{"compound": "Cs(NH3)2Se", "space_group": "Cmcm", "method": "ML-r²SCAN+rVV10", "bulk elastic modulus [GPa]": 17.5}
{"compound": "amorphous Ta59Sb27Y14 oxide", "method": "an ML model of a learned potential", "mass density (ρ) [g cm⁻³]": 5.87}